Estimates, from a fitted model

For each compound: ML-estimated work function [electron volts]; ML-estimated modulus of compression [GPa]; ML-estimated mean atomic volume [Å³]
Al₀.₅In₀.₅ 4.06 54 21.5
cerium diphosphide 3.83 79 21.4
ordered Ba₀.₅Sr₀.₅AlSiN₃ 3.66 140 12.85
AsC₂KN₂ 4.38 11 20.9
NaYSe₂ 4.48 41 25.4
Ce₀.₉₈Y₀.₀₂B₆.₀₉ 2.65 170 10.11
ZnCuO₂ 5.97 130 10.76
S₃Br₄ 5.04 9 30.8
InSc₃O 3.52 100 17.50
AgC2KN2O2 4.51 17 16.35
Bi1.75Sb0.25Te1.4Se1.6 5.24 43 30.7
P₂H₁₈C₆BrN 4.87 9 10.30
SnH₆CI₃O 4.66 10 19.63
MnAsS₃ 5.37 32 21.2
Mn₂O 4.04 120 11.64
Zr0.9Nb0.1C0.91 3.83 220 13.22
AgSb₂I₇ 5.10 15 38.8
YSe₃ 5.07 49 24.4
NaFeSb 2.80 43 21.9
Tl₃Ti₅ 4.20 100 19.33
OsC 5.27 370 10.20
Rh₃N 5.01 260 11.86
Ho₀.₃Gd₀.₇ 3.12 38 32.4
GaDy₃Sb₄ 4.18 69 26.9
neodymium diselenide 4.65 74 24.4
Pr₀.₉₆La₀.₀₄B₅.₈₇ 2.95 170 10.13
Nd₀.₈₃Ca₄.₁₇Ge₄ 2.62 53 25.9
NbC₀.₇₉₀₅B₀.₁₃₉₅ 4.03 280 11.42
TaCl2O6 (P42nm) 5.87 21 15.81
Ge₀.₉₃₉In₀.₀₆₁Te 4.80 36 27.5
LiLa 2.87 24 30.5
OLi₆NGeBr₃ (Pm3̄m, cubic) 4.26 33 16.71